README: all listed values are machine-learned estimates of what the stated method would give and should not be cited as calculations or measurements. Some random noise has been added.

With exchange and correlation described by ML-predicted r2SCAN, the bulk-to-interface transfer energy (dopant energy at the best interface site minus that in the semiconductor) for Sn on a host lattice site at the Si(110) face beneath a layer of La (remark: an idealized interface) is about -0.62 eV.
Applied to the TaIr3/Si(110) interface with a single Mg atom replacing Si (remark: an idealized interface), ML-predicted r2SCAN gives the segregation energy (negative when the best interface site is more stable than a site inside the semiconductor) as -3.2 eV.
ML-predicted r2SCAN predicts the segregation energy for the Ru_i defect at the CoSi (FeSi type)/Si(110) interface (remark: an idealized interface) to be -3.1 eV.
According to ML-predicted r2SCAN, the segregation energy (negative when the best interface site is more stable than a site inside the semiconductor) for a single Nb interstitial at the Si(111) face beneath a layer of Mo8P5 (relaxed from COD 1527600) (remark: an idealized interface) equals about -2.67 eV.
For a system consisting of Ni at an interstitial site at the junction of RhGa and Si(001) (remark: an idealized interface), the ML-predicted r2SCAN minimum segregation energy (interface minus semiconductor interior, at the most favourable site) is -1.6 eV.
